Machine-learning estimates, not calculations

[estimated r²SCAN+rVV10] cubic TmIn3(110)/cubic rubidium iodide (110) (remark: this method failed a lab check: work of separation): work of interfacial separation = 0.49 J/m^2
[estimated r²SCAN+rVV10] Pna21 MgGeN2(010) on F-43m SiGe(110): work of interfacial separation = 2.36 J/m^2
[estimated r²SCAN+rVV10] cubic lanthanum hexaboride (111)/cubic zinc gallate (111) (remark: this method failed a lab check: work of separation): work of interfacial separation = 1.91 J/m^2
[estimated r²SCAN+rVV10] hexagonal PtSb(10-11)/cubic titanium carbide (100): work of interfacial separation = 2.11 J/m^2